According to ML-DFT (r2SCAN), BaCa2Sc6Co3Ge3 (space group P4/nmm, tetragonal) has a plasma frequency of 1.96 eV.
At the ML-DFT (r2SCAN) level, Sc6Be3Sb2Te4S3 (space group C2/m, monoclinic) shows a plasma frequency of 2.16 eV.
According to ML-DFT (r2SCAN), ScNbCoRu (space group F-43m, cubic) has a plasma frequency of 3.49 eV.
According to ML-DFT (r2SCAN), Ba4SrCdGaFe (space group Im-3m) has a plasma frequency of 2.48 eV.
At the ML-DFT (r2SCAN) level, Mg7Sc3Fe4AgPd3 (space group C2/m, monoclinic) shows a plasma frequency of 2.86 eV.
At the ML-DFT (r2SCAN) level, Sc2CoCu5Si2Pt12 (space group P-6m2) shows a plasma frequency of 3.41 eV.
At the ML-DFT (r2SCAN) level, Ca6GaCu3Ge2 (space group P1, triclinic) shows a plasma frequency of 2.15 eV.
At the ML-DFT (r2SCAN) level, Ca4Co2F (space group I4mm, tetragonal) shows a plasma frequency of 1.73 eV.
At the ML-DFT (r2SCAN) level, Y3Os8B6 (space group Fmmm, orthorhombic) shows a plasma frequency of 2.86 eV.
At the ML-r2SCAN+rVV10 level, GaTe7W3Au2 (space group P4/m, tetragonal) shows a plasma frequency of 1.45 eV.
At the ML-DFT (r2SCAN) level, Ca2Pd4GaGe3 (space group Cmcm, orthorhombic) shows a plasma frequency of 4.68 eV.
According to ML-DFT (r2SCAN), Y18LuIn16SnAu4 (space group Pmmm, orthorhombic) has a plasma frequency of 2.65 eV.
According to ML-r2SCAN+rVV10, cobalt(II) selenide (space group C2/m, monoclinic) has a plasma frequency of 2.01 eV.
According to ML-DFT (r2SCAN), Pt5Cu4Zn (space group P4/mmm, tetragonal) has a plasma frequency of 6.52 eV.
According to ML-DFT (r2SCAN), La8Ni2Pt3 (space group C2/m, monoclinic) has a plasma frequency of 2.23 eV.
At the ML-DFT (r2SCAN) level, B2 ZrOs shows a plasma frequency of 4.59 eV.